These calculated values have been blurred a little, so none is exact

cubic Y2O3 in Ia-3, N on O's site next to a vacancy of Y | approximate HSE06 | (+1/0) level's depth below the conduction band minimum: 3.52 eV